Machine-learning estimates (not simulated directly):

1. SrGeO₃/NaTaO₃ heterojunction, strained to Sr₀.₅Pb₀.₅Hf₀.₅Sn₀.₅O₃ (001): an ML model of a dielectric-dependent hybrid + spin-orbit coupling (remark: this method failed a lab check) VBM of the first layer relative to the second layer 0.34 eV
2. β-Al0.75Ga1.25O3/β-Al1.5In0.5O3 on β-In0.25Ga1.75O3(−201): an ML model of a dielectric-dependent hybrid + spin-orbit coupling (remark: this method failed a lab check) VBM of the first layer relative to the second layer 0.07 eV
3. KTaO3/PbHf0.75Ti0.25O3 on SrTiO3(001): an ML model of a dielectric-dependent hybrid + spin-orbit coupling (remark: this method failed a lab check) VBM of the first layer relative to the second layer -1.21 eV
4. SrHfO₃/Ba₀.₅Sr₀.₅Hf₀.₂₅Ti₀.₇₅O₃ heterojunction, strained to Ba₀.₅Pb₀.₅HfO₃ (001): an ML model of a dielectric-dependent hybrid + spin-orbit coupling (remark: this method failed a lab check) VBM of the first layer relative to the second layer -0.74 eV
5. Ba0.5Ca0.5HfO3/PbTiO3 on Y0.5Bi0.5LuO3(001): an ML model of a dielectric-dependent hybrid + spin-orbit coupling (remark: this method failed a lab check) VBM of the first layer relative to the second layer -1.48 eV
6. β-Al₀.₅In₀.₂₅Ga₁.₂₅O₃/β-AlGaO₃ heterojunction, strained to β-Al₀.₂₅In₀.₂₅Ga₁.₅O₃ (010): an ML model of a dielectric-dependent hybrid + spin-orbit coupling (remark: this method failed a lab check) VBM of the first layer relative to the second layer 0.09 eV
7. KNbO3/BaTi0.25Ge0.75O3 on PbHf0.25Sn0.75O3(001): an ML model of a dielectric-dependent hybrid + spin-orbit coupling (remark: this method failed a lab check) VBM of the first layer relative to the second layer 0.05 eV
8. LaₓBi₁₋ₓInO₃ (x = 0.5)/KₓNa₁₋ₓSbO₃ (x = 0.5) heterojunction, strained to La₀.₅Bi₀.₅Al₀.₂₅Sc₀.₇₅O₃ (001): an ML model of a dielectric-dependent hybrid + spin-orbit coupling (remark: this method failed a lab check) VBM of the first layer relative to the second layer 1.36 eV
9. β-AlₓIn₁₋ₓGaO₃ (x = 0.75)/β-(AlₓGa₁₋ₓ)₂O₃ (x = 0.25) heterojunction, strained to β-Al₀.₂₅Ga₁.₇₅O₃ (2̄01): an ML model of a dielectric-dependent hybrid + spin-orbit coupling (remark: this method failed a lab check) VBM of the first layer relative to the second layer 0.10 eV
10. PbHfO₃/SrHfO₃ heterojunction, strained to LaInO₃ (001): an ML model of a dielectric-dependent hybrid + spin-orbit coupling (remark: this method failed a lab check) VBM of the first layer relative to the second layer 1.20 eV
11. LaInₓY₁₋ₓO₃ (x = 0.5)/LaGaₓIn₁₋ₓO₃ (x = 0.5) heterojunction, strained to KTaO₃ (001): an ML model of a dielectric-dependent hybrid + spin-orbit coupling (remark: this method failed a lab check) VBM of the first layer relative to the second layer 0.04 eV
12. β-In0.5Ga1.5O3/β-Al0.5In0.25Ga1.25O3 on β-Ga2O3(010): an ML model of a dielectric-dependent hybrid + spin-orbit coupling (remark: this method failed a lab check) VBM of the first layer relative to the second layer -0.05 eV
13. β-(AlₓGa₁₋ₓ)₂O₃ (x = 0.75)/β-AlₓIn₁₋ₓGaO₃ (x = 0.75) heterojunction, strained to β-Al₁.₅In₀.₂₅Ga₀.₂₅O₃ (001): an ML model of a dielectric-dependent hybrid + spin-orbit coupling (remark: this method failed a lab check) VBM of the first layer relative to the second layer -0.30 eV
14. BaₓSr₁₋ₓZrO₃ (x = 0.5)/BaSnO₃ heterojunction, strained to SrZr₀.₂₅Sn₀.₇₅O₃ (001): an ML model of a dielectric-dependent hybrid + spin-orbit coupling (remark: this method failed a lab check) VBM of the first layer relative to the second layer 0.12 eV
15. PbTiₓGe₁₋ₓO₃ (x = 0.25)/LaAlₓSc₁₋ₓO₃ (x = 0.75) heterojunction, strained to CaHfO₃ (001): an ML model of a dielectric-dependent hybrid + spin-orbit coupling (remark: this method failed a lab check) VBM of the first layer relative to the second layer 0.89 eV
16. SrHfO₃/BaHfₓSn₁₋ₓO₃ (x = 0.75) heterojunction, strained to BaTiO₃ (001): an ML model of a dielectric-dependent hybrid + spin-orbit coupling (remark: this method failed a lab check) VBM of the first layer relative to the second layer 0.06 eV
17. CaHfO3/LaAl0.5Ga0.5O3 on SrTiO3(001): an ML model of a dielectric-dependent hybrid + spin-orbit coupling (remark: this method failed a lab check) VBM of the first layer relative to the second layer -0.34 eV
18. β-(AlₓGa₁₋ₓ)₂O₃ (x = 0.125)/β-Al₀.₇₅In₀.₅Ga₀.₇₅O₃ heterojunction, strained to β-AlIn₀.₅Ga₀.₅O₃ (2̄01): an ML model of a dielectric-dependent hybrid + spin-orbit coupling (remark: this method failed a lab check) VBM of the first layer relative to the second layer -0.21 eV
19. SrZrO₃/BaₓSr₁₋ₓHfO₃ (x = 0.5) heterojunction, strained to PrScO₃ (001): an ML model of a dielectric-dependent hybrid + spin-orbit coupling (remark: this method failed a lab check) VBM of the first layer relative to the second layer -0.03 eV
20. KNbO₃/Ba₀.₅Sr₀.₅Hf₀.₂₅Ti₀.₇₅O₃ heterojunction, strained to KTaO₃ (001): an ML model of a dielectric-dependent hybrid + spin-orbit coupling (remark: this method failed a lab check) VBM of the first layer relative to the second layer -0.01 eV
21. Ba0.5Sr0.5TiO3/La0.5Y0.5ScO3 on Ba0.5Sr0.5TiO3(001): an ML model of a dielectric-dependent hybrid + spin-orbit coupling (remark: this method failed a lab check) VBM of the first layer relative to the second layer 0.31 eV
22. KTaO3/AgTaO3 on PbTiO3(001): an ML model of a dielectric-dependent hybrid + spin-orbit coupling (remark: this method failed a lab check) VBM of the first layer relative to the second layer -0.72 eV
23. β-(InₓGa₁₋ₓ)₂O₃ (x = 0.125)/β-(AlₓGa₁₋ₓ)₂O₃ (x = 0.625) heterojunction, strained to β-In₀.₂₅Ga₁.₇₅O₃ (010): an ML model of a dielectric-dependent hybrid + spin-orbit coupling (remark: this method failed a lab check) VBM of the first layer relative to the second layer 0.01 eV
24. LaAlₓIn₁₋ₓO₃ (x = 0.25)/KNbO₃ heterojunction, strained to KNbO₃ (001): an ML model of a dielectric-dependent hybrid + spin-orbit coupling (remark: this method failed a lab check) VBM of the first layer relative to the second layer 0.10 eV